Rough figures, taken from calculations and perturbed at random.

We consider V_Zr-mediated Ta_Zr diffusion in rock-salt NZr, for which the approximate DFT (r2SCAN) migration barrier (in all three dimensions) is 3.92 eV.
Within the approximate DFT (r2SCAN) approximation, the migration barrier (in all three dimensions) for Cᵢ diffusion in rock-salt NZr takes the value about 2.31 eV.
The approximate DFT (r2SCAN) prediction for the migration barrier (in all three dimensions) of Clᵢ diffusion in diamond-cubic Ge (q=+1) is about 1.70 eV.
If you need the migration barrier (in all three dimensions) for Al migration by the vacancy mechanism in Si (Fd-3m, diamond-cubic, on Si's site, paired with a vacancy of Si, charge -1) (remark: In r2SCAN, at the lowest form, the triplet lies only +0.06 eV from the closed shell before it relaxes, and it has a path only in the smaller cell), approximate DFT (r2SCAN) gives 1.7 eV.
For Heᵢ diffusion in bulk 2H-S₂W (q=0), the migration barrier (within the (0 0 1) plane) at the approximate DFT (r2SCAN) level of theory is about 1.33 eV.
